Estimated by a model fitted to DFT

{"compound": "titanium disilicide (010) (Cmcm) on a SrMg (110) substrate", "method": "estimated r2SCAN+rVV10", "work of separation (WoS) [J/m²]": 2.19}
{"compound": "Sn-terminated orthorhombic perovskite-type calcium stannate (010) covered by barium (110)", "method": "estimated r2SCAN+rVV10", "remark": "this method failed a lab check: a work of adhesion's change between two substrates", "interfacial cleavage energy [J/m²]": 3.11}
{"compound": "potassium (111) on a gallium(II) sulfide (0001) substrate", "method": "estimated r2SCAN+rVV10", "remark": "this method failed a lab check: work of separation", "work of separation (WoS) [J/m²]": 0.55}
{"compound": "LaRh2 (110) on a palladium (110) substrate", "method": "estimated r2SCAN+rVV10", "work of separation (WoS) [J/m²]": 4.27}
{"compound": "ZrRu (110) on a LaRh (010) substrate", "method": "estimated r2SCAN+rVV10", "work of separation (WoS) [J/m²]": 2.28}
{"compound": "dititanium oxide (10-10) on a TaRu (111) substrate", "method": "estimated r2SCAN+rVV10", "work of separation (WoS) [J/m²]": 5.01}
{"compound": "ThRh3 (111) on a tetrapalladium sulfide (100) substrate", "method": "estimated r2SCAN+rVV10", "work of separation (WoS) [J/m²]": 3.65}
{"compound": "chromium antimonide (10-10) on a Nb2Se3 (10-1) substrate", "method": "estimated r2SCAN+rVV10", "work of separation (WoS) [J/m²]": 0.44}
{"compound": "Fd-3m TiW(100) [bcc (100)] on Pm-3m Ti3AlC(110)", "method": "estimated r2SCAN+rVV10", "work of separation (WoS) [J/m²]": 4.17}
{"compound": "I4/mcm V5Si3(101) on P6/mmm ThIr5(11-21)", "method": "estimated r2SCAN+rVV10", "work of separation (WoS) [J/m²]": 5.82}
{"compound": "P6/mmm ZrB2(10-11) on P4/nmm HfSiS(001)", "method": "estimated r2SCAN+rVV10", "work of separation (WoS) [J/m²]": 0.96}
{"compound": "YIr2 (111) on a tin (110) substrate", "method": "estimated r2SCAN+rVV10", "work of separation (WoS) [J/m²]": 2.89}
{"compound": "Pt2Te3 (0001) on a Nb5N6 (0001) substrate", "method": "estimated r2SCAN+rVV10", "work of separation (WoS) [J/m²]": 1.45}
{"compound": "ZrPtGe (001) on a triiron aluminide (100) substrate", "method": "estimated r2SCAN+rVV10", "work of separation (WoS) [J/m²]": 3.89}
{"compound": "iron palladium (101) on a PtSn2 (111) substrate", "method": "estimated r2SCAN+rVV10", "work of separation (WoS) [J/m²]": 2.15}
{"compound": "gadolinium orthogallate (001) on a lanthanum hafnate (110) substrate", "method": "estimated r2SCAN+rVV10", "work of separation (WoS) [J/m²]": 1.25}
{"compound": "molybdenum (110) on an ErMg (110) substrate", "method": "estimated r2SCAN+rVV10", "work of separation (WoS) [J/m²]": 3.3}
{"compound": "Ta3Al2C (100) on a nickel carbide (10-14) substrate", "method": "estimated r2SCAN+rVV10", "work of separation (WoS) [J/m²]": 5.09}
{"compound": "P63/mmc Ti3Al(10-10) on I41/amd ScPO4(110)", "method": "estimated r2SCAN+rVV10", "remark": "this method failed a lab check: work of separation", "work of separation (WoS) [J/m²]": 1.63}
{"compound": "P63/mmc Co(10-10) on P-6m2 TaN(10-10)", "method": "estimated r2SCAN+rVV10", "work of separation (WoS) [J/m²]": 2.71}
{"compound": "ytterbium disilicide (10-11) on a LaZn (100) substrate", "method": "estimated r2SCAN+rVV10", "work of separation (WoS) [J/m²]": 2.04}
{"compound": "niobium monoboride (010) on a cesium lead fluoride (110) substrate", "method": "estimated r2SCAN+rVV10", "remark": "this method failed a lab check: work of separation", "work of separation (WoS) [J/m²]": 1.17}
{"compound": "BaMg2Bi2 (0001) on an Ag2BaSnS4 (100) substrate", "method": "estimated r2SCAN+rVV10", "work of separation (WoS) [J/m²]": 0.51}
{"compound": "Rh(001) on PbF2(111) (fluorite structure)", "method": "estimated r2SCAN+rVV10", "remark": "this method failed a lab check: a work of adhesion's change between two substrates", "interfacial cleavage energy [J/m²]": 0.98}
{"compound": "strontium pyroniobate (010) on a potassium hexachloroplatinate (110) substrate", "method": "estimated r2SCAN+rVV10", "work of separation (WoS) [J/m²]": 0.29}
{"compound": "cadmium metaarsenate (10-10) on a rhombohedral gallium oxide (10-11) substrate", "method": "estimated r2SCAN+rVV10", "work of separation (WoS) [J/m²]": 1.22}
{"compound": "Fm-3m YSb(100) on F-43m CuI(110)", "method": "estimated r2SCAN+rVV10", "remark": "this method failed a lab check: work of separation", "work of separation (WoS) [J/m²]": 0.42}
{"compound": "Fd-3m Ca2Ta2O7(100) on Fm-3m NaF(100)", "method": "estimated r2SCAN+rVV10", "work of separation (WoS) [J/m²]": 0.35}
{"compound": "Fd-3m Fe3O4(100) on P4/nmm BiOI(001)", "method": "estimated r2SCAN+rVV10", "remark": "this method failed a lab check: work of separation", "work of separation (WoS) [J/m²]": 0.51}
{"compound": "cadmium silicon arsenide (110) on a lanthanum vanadate (010) substrate", "method": "estimated r2SCAN+rVV10", "work of separation (WoS) [J/m²]": 0.91}
{"compound": "Ta2GaC (0001) on a cubic hafnium oxide (111) substrate", "method": "estimated r2SCAN+rVV10", "remark": "this method failed a lab check: work of separation", "work of separation (WoS) [J/m²]": 1.86}
{"compound": "P63/mmc Mg(10-11) on R-3m RbTmO2(10-14)", "method": "estimated r2SCAN+rVV10", "remark": "this method failed a lab check: work of separation", "work of separation (WoS) [J/m²]": 0.82}